Estimates, from a fitted model

For each compound: ML-estimated highest optical mode frequency [cm^-1]; ML-estimated modulus of compression [GPa]; ML-estimated formation enthalpy [eV/at.]
Al4Ge3: 347 72 -0.08
Cs2CoF (P-6m2, no. 187): 266 13 -1.2
RbMgBr3 (Pnma, no. 62): 285 18 -2.0
Ti2MnCuO6: 707 160 -2.6
CaIr0.56Pt0.44O3: 679 170 -1.9
Ni5.95Cu0.05O: 404 190 -0.28
Rb3PrF6: 409 31 -3.5
Na3InBr6: 223 15 -1.5
SrC: 1214 34 -0.17
Rb4Co7C6N6O9: 1707 47 -0.9
Hf0.51Zr0.49SiO4: 1029 230 -3.5
Sc2Se3: 284 56 -1.9
Ba(CoO2)2: 727 100 -1.9
Gd2La8V2Ga6O29: 802 140 -3.2
TbSi3H3O6: 2424 37 -2.4
Ca3Ni3SnH10: 1367 65 -0.41
SrReH9: 2084 26 -0.22
Na2Mn3NiO8: 665 90 -1.9
AgHgBr2: 205 19 -0.48
Tb2Mn0.96Zn0.04NiO6: 644 190 -2.8
Ag2Ni(MoO4)2: 895 77 -1.5
EuTeH9: 2024 17 -0.22
CaCu2: 222 64 -0.13
Li5Mn2Bi6O19: 650 90 -1.5
FeNbO8Sr4: 735 130 -3.0
NdN66: 2425 3.9 0.16
SrBa2WO6: 820 110 -3.0
Cs2MoCl4O2: 918 11 -1.9
BaMg2Zn2SnSe7: 321 38 -1.2
GeTe0.3S0.7: 276 38 -0.29
Rb2HfSi3SO11: 1192 64 -2.8
Mn0.41Fe0.59CO3: 1442 110 -1.7